Properties predicted by machine learning for real and hypothetical materials

| compound | space group | case | method | isotopically pure lattice thermal conductivity [W/(m K)] |
|---|---|---|---|---|
| BeGeN₂ | #33 | 300 K | ML-DFT (r2SCAN) | 79 |